Properties predicted by machine learning (not calculations)

Compound & Symmetry & Theory & Modulus of rigidity (G) [GPa] \\
\hline
Al2BeB2 & #65 & ML-r²SCAN & 100 \\
Mo7TaK8O24 & #123 & ML-r²SCAN & 127 \\
Co2AlTm3Ge & #57 & ML-r²SCAN & 46 \\
Ba3Mn8Al3 & C2/m & ML-r²SCAN & 25 \\
Mg3Sc10N13O & I4/mmm & ML-r²SCAN & 132 \\
Al5GaPdLa & #44 & ML-r²SCAN & 48 \\
Zr2H & #115 & ML-r²SCAN & 37 \\
ZrTiAl2Co2Ru2 & C222 & ML-r²SCAN & 112 \\
MnGe2O6 & Pbcn & ML-r2SCAN+D4 & 150 \\
In6Al9Sc5N20 & #160 & ML-r2SCAN+rVV10 & 88 \\
Zn4B2PdS6 & P1 & ML-r²SCAN & 40 \\
Na2Zn7Si4As9 & C2 & ML-r2SCAN+rVV10 & 29 \\
Li2Nb3N4 & P3m1 & ML-PBEsol & 117 \\
GaBN2 & I-42d & ML-r²SCAN & 186 \\
Y5Si3 & P63/mcm & ML-r²SCAN & 56 \\
PbMnI4 & #13 & ML-r2SCAN+U+rVV10 & 8 \\